Surrogate-model predictions

surrogate r2SCAN meta-GGA run on ZnTe (F-43m), As migration by the interstitial mechanism, zinc-blende, charge -1 finished: migration barrier = 0.53 eV
ML-estimated r2SCAN meta-GGA run on O2 Ti1 (I4₁/amd), Crᵢ diffusion, anatase, +4 charge state finished: migration barrier = 1.17 eV
ML-estimated r2SCAN meta-GGA run on C1 Si1 (P6₃mc), Wᵢ diffusion, 4H, +1 charge state finished: migration barrier = 2.04 eV
estimated HSE06 hybrid DFT run on Cd1 Te1, Taᵢ diffusion, +5 charge state finished: migration barrier = 1.8 eV
ML-estimated r2SCAN meta-GGA run on ZnO (P63mc), B migration by the vacancy mechanism, wurtzite, on Zn's site, paired with a vacancy of Zn, charge -1 finished: migration barrier = 2.04 eV
surrogate HSE06 hybrid DFT run on N2 O1 Si2 (Cmc2₁), Crᵢ diffusion, orthorhombic, +3 charge state finished: migration barrier = 0.69 eV
ML-r2SCAN meta-GGA run on Al1 As1, Taᵢ diffusion, -1 charge state finished: migration barrier = 1.91 eV
ML-predicted r2SCAN meta-GGA run on O2 Zr1 (P2₁/c), interstitial vanadium diffusion, monoclinic, +5 charge state finished: migration barrier = 2.01 eV
estimated r2SCAN meta-GGA run on Al (Fm-3m), As migration by the vacancy mechanism, fcc, on Al's site, paired with a vacancy of Al finished: migration barrier = 0.81 eV
estimated r2SCAN meta-GGA run on Co1 Si2 (Fm3̄m), Pd–vacancy pair moving on the Si sublattice, fluorite-type finished: migration barrier = 1.8 eV
estimated r2SCAN meta-GGA run on As1 Ga1, Feᵢ diffusion, neutral finished: migration barrier = 0.52 eV
ML-estimated r2SCAN meta-GGA run on Ga2 O3 (C2/m), Teᵢ diffusion, β-phase, -2 charge state finished: migration barrier = 1 eV
estimated HSE06 hybrid DFT run on Se1 Zn1, Moᵢ diffusion, +2 charge state finished: migration barrier = 1.03 eV
ML-r2SCAN meta-GGA run on S2 W1 (P6₃/mmc), Caᵢ diffusion, bulk 2H, +2 charge state finished: migration barrier = 1.35 eV
estimated r2SCAN meta-GGA run on Hf1 O2 (P2₁/c), Seᵢ diffusion, monoclinic, +2 charge state finished: migration barrier = 2.72 eV
ML-predicted r2SCAN meta-GGA run on TiSi2 (Fddd), O migration by the interstitial mechanism, C54 finished: migration barrier = 1.05 eV
ML-r2SCAN meta-GGA run on O3 Y2 (Ia3̄), Cuᵢ diffusion, bixbyite, +2 charge state finished: migration barrier = 0.88 eV
surrogate r2SCAN meta-GGA run on ZnS (F-43m), Li migration by the interstitial mechanism, zinc-blende, charge +1 finished: migration barrier = 0.57 eV
surrogate HSE06 hybrid DFT run on O3 Sc2 (Ia3̄), Snᵢ diffusion, bixbyite, neutral finished: migration barrier = 1.28 eV
surrogate r2SCAN meta-GGA run on TiC (Fm-3m), Bi migration by the vacancy mechanism, rock-salt, on Ti's site, paired with a vacancy of Ti finished: migration barrier = 4.83 eV
surrogate r2SCAN meta-GGA run on Mo, Sb–vacancy pair moving on the Mo sublattice finished: migration barrier = 1.74 eV
surrogate r2SCAN meta-GGA run on Al1 La1 O3 (R3̄c), Sbᵢ diffusion, rhombohedral, +3 charge state finished: migration barrier = 1.79 eV
ML-predicted r2SCAN meta-GGA run on In1 P1, Pdᵢ diffusion, +1 charge state finished: migration barrier = 0.4 eV
surrogate r2SCAN meta-GGA run on Mo1 S2 (P6₃/mmc), Hᵢ diffusion, bulk 2H, +1 charge state finished: migration barrier = 0.55 eV